Estimated by a model fitted to DFT

We ran surrogate HSE06 on Y occupying one In site paired with the Mo_In substitutional defect at nearest-neighbour distance in bixbyite In2O3 [Ia-3] and found that its energy released by the reaction Mo_In(+1) + Y_In(0) → Mo_In–Y_In(+1) is 0.05 eV. We ran ML-estimated HSE06 on a vacancy of N next to interstitial Cl in wurtzite GaN [P63mc] and found that its E_B (neutral) is 2.76 eV. We ran ML-HSE06 on the 1NN complex of an extra Hf atom between lattice sites with Y substituting for Hf in monoclinic HfO2 (remark: shallow levels aren't counted) and found that its thermodynamic charge transition level (+3/+2) from the valence band is 3.68 eV. We ran ML-predicted HSE06 on the S_O-Si_O pair in β-Ga2O3 (remark: shallow levels aren't counted) and found that its transition level above valence band (0/-2) is 3.89 eV. We ran ML-predicted HSE06 on a vacancy left by a missing O atom and As at a site normally held by O on neighbouring sites in m-ZrO2 (remark: shallow levels aren't counted) and found that its E(0/-1) − E_VBM is 4.44 eV. When a nearest-neighbor pair of Mg on the Si site and substitutional Li on the Si sublattice in 4H-SiC is calculated with ML-predicted HSE06 (remark: shallow levels aren't counted), the -2/-3 thermodynamic level (from VBM) is 1.75 eV. We ran ML-HSE06 on Na on the Si sublattice next to Mg occupying one Si site in alpha-quartz SiO2 [P3221] (remark: shallow levels aren't counted) and found that its ε(-4/-5) − E_V is 5.34 eV. We ran ML-HSE06 on a single Ge atom replacing Ti and substitutional Ag on the Ti site side by side in rutile TiO2 (remark: shallow levels aren't counted) and found that its transition level for 0/-1 relative to the VBM is 0.59 eV. We ran surrogate HSE06 on a complex of sulfur in place of one silicon atom and a lithium interstitial in diamond cubic Si and found that its energy lowering upon pairing, S_Si(+1) + Li_i(+1) → S_Si–Li_i(+2) is -0.16 eV. We ran ML-HSE06 on a complex of substitutional Y on the Al site and B at a site normally held by Al at nearest-neighbour separation in α-Al2O3 and found that its neutral complex dissociation energy is 0.43 eV. We ran estimated HSE06 on Al on N's site next to Li on Al's site in wurtzite AlN [P63mc] and found that its fixed-charge binding energy (q = -1) is 2.38 eV. We ran estimated HSE06 on the first-neighbour pair formed by the Cl_i defect and a single Ge atom replacing C in diamond and found that its neutral-state association energy is 0.13 eV.